Surrogate-model predictions

| Formula | Functional | Remark | W_sep [J m-2] |
|---|---|---|---|
| AlInP2(100) [zincblende (110)]/PbTe(110) | ML-r2SCAN+rVV10 | - | 0.48 |
| ScB2(11-20)/body-centered cubic W(111) | ML-r2SCAN+rVV10 | - | 4.27 |
| Ni2B(101)/Cu(100) | ML-r2SCAN+rVV10 | - | 3.9 |
| I4/mmm TiAl3(112) on P-421c Pd4S(001) | ML-r2SCAN+rVV10 | - | 4.24 |
| P4/mmm Sr2Nb5O9(001) on Fd-3m Ti2C(110) | ML-r2SCAN+rVV10 | - | 2.4 |
| CuAl2(211)/KLaS2(10-14) | ML-r2SCAN+rVV10 | this method failed a lab check: work of separation | 0.89 |
| Fm-3m NiSi2(111) on I41md NbP(103) | ML-r2SCAN+rVV10 | - | 1.95 |
| P21/m Nb2Se3(10-1) on Pm-3m Ti3AlN(110) | ML-r2SCAN+rVV10 | - | 2.73 |